Estimates for ideal, clean interfaces

Within ML-predicted r2SCAN+rVV10, Im-3m Mo(100) on I-4 ZnIn2Te4(100) (remark: this method failed a lab check: work of separation) is found to have a work of separation of 2 J/m².
Within ML-predicted r2SCAN+rVV10, I-43d Y2C3(100) on Pm-3m CsPbCl3(100) (remark: this method failed a lab check: work of separation) is found to have a work of separation of 1.4 J/m².
Within ML-predicted r2SCAN+rVV10, P-3m1 MgO2H2(0001) on P63mc CdS(0001)A is found to have a work of separation of 0.3 J/m².
Within ML-predicted r2SCAN+rVV10, Pnnm PtGe2(110) on P-3m1 TiSe2(0001) is found to have a work of separation of 0.4 J/m².
Within ML-predicted r2SCAN+rVV10, Ta(110) on Al2SiO5(001) (andalusite structure) (remark: this method failed a lab check: a work of adhesion's change between two substrates) is found to have a work of separation of 1.6 J/m².
Within ML-predicted r2SCAN+rVV10, R-3m CsICl2(10-11) on I41/a BaWO4(101) is found to have a work of separation of 0.3 J/m².
Within ML-predicted r2SCAN+rVV10, P63/mmc Tb(10-10) on Cmcm NiB(010) is found to have a work of separation of 3.3 J/m².
Within ML-predicted r2SCAN+rVV10, Im-3m Nb(110) on R32 Ga7Te10(01-12) (remark: this method failed a lab check: work of separation) is found to have a work of separation of 2.4 J/m².
Within ML-predicted r2SCAN+rVV10, P42/mnm IrO2(100) on R-3m Bi2Te3(0001) (remark: this method failed a lab check: work of separation) is found to have a work of separation of 0.5 J/m².
Within ML-predicted r2SCAN+rVV10, Fm-3m SrCl2(110) on Pmc21 ScAlN2(110) [wurtzite (10-10)] is found to have a work of separation of 1.5 J/m².
I4/mmm MoSi2(001) on Pnma GeSe(100) was studied in ML-predicted r2SCAN+rVV10 (remark: this method failed a lab check: work of separation), where its work of separation equals 0.8 J/m².
Within ML-predicted r2SCAN+rVV10, R3m Sb2TeSe2(0001) on P41212 SiO2(001) is found to have a work of separation of 0.6 J/m².